Estimates for ideal, clean interfaces

Q: What does ML-predicted r2SCAN+rVV10 give for cubic ZrO₂(111) with a cubic YH₂(111) overlayer (remark: this method failed a lab check: work of separation)?
A: The interfacial work of separation is 1.9 J m-2.

Q: What does ML-predicted r2SCAN+rVV10 give for cubic NbRuSb(100) with a tetragonal Pb₂ZrTiO₆(100) [perovskite (110)] overlayer?
A: The interfacial work of separation is 1.9 J m-2.

Q: What does ML-predicted r2SCAN+rVV10 give for monoclinic CuAl(001) with a cubic Pd(111) overlayer?
A: The interfacial work of separation is 4.1 J m-2.

Task: estimate the ML-predicted r2SCAN+rVV10 result for orthorhombic LaAsTe(001) with a cubic Ag(110) overlayer (remark: this method failed a lab check: work of separation).
Answer: interfacial work of separation 1.2 J m-2

Task: estimate the ML-predicted r2SCAN+rVV10 result for hexagonal GaN(101̄0) with a trigonal ZrTe₂(0001) overlayer (remark: this method failed a lab check: work of separation).
Answer: interfacial work of separation 0.4 J m-2

Q: What does ML-predicted r2SCAN+rVV10 give for orthorhombic Mg₂PN₃(100) with a hexagonal WN(101̄0) overlayer (remark: this method failed a lab check: work of separation)?
A: The interfacial work of separation is 0.8 J m-2.

Task: estimate the ML-predicted r2SCAN+rVV10 result for Pn-3m Cu2O(110) on R-3m CdCN2(01-12).
Answer: interfacial work of separation 1 J m-2

Q: What does ML-predicted r2SCAN+rVV10 give for orthorhombic MoO₃(100) with a tetragonal Si₃Ge(112) [diamond structure (110)] overlayer?
A: The interfacial work of separation is 1.6 J m-2.

Task: estimate the ML-predicted r2SCAN+rVV10 result for a Ca(111) coating on Al-terminated Ti₂AlN(0001) (211 MAX structure) (remark: this method has passed no lab check, and failed one on pairs that react).
Answer: interfacial work of separation 1.7 J m-2

Task: estimate the ML-predicted r2SCAN+rVV10 result for tetragonal CoSn₂(101) with a tetragonal Zr₂Ni(101) overlayer.
Answer: interfacial work of separation 3.4 J m-2

Task: estimate the ML-predicted r2SCAN+rVV10 result for orthorhombic GdScO₃(100) with a cubic YPtSb(110) overlayer.
Answer: interfacial work of separation 1.2 J m-2

Q: What does ML-predicted r2SCAN+rVV10 give for cubic Cr₃Si(111) with a hexagonal MoN(112̄0) overlayer?
A: The interfacial work of separation is 4.7 J m-2.